ML estimates for real and hypothetical materials

Ta4Co3Si in R-3m | ML-r2SCAN | maximum atomic magnetic moment μ_max: 1.50 μB
Sr6ScGaFe2O12 in R-3c, no. 167 | ML-r2SCAN+U | maximum atomic magnetic moment μ_max: 3.9 μB
Hf5VIn3 in I4/mmm, no. 139 | ML-r2SCAN | maximum atomic magnetic moment μ_max: 1.90 μB
VOsSi3 in P-4c2, no. 116 | ML-r2SCAN | maximum atomic magnetic moment μ_max: 0.78 μB